ML-r2SCAN meta-GGA gives a neutral V_Al center in Ti2Ni4Al3 (P-3m1) (aluminum-rich environment) a formation energy E_f of 2.01 eV.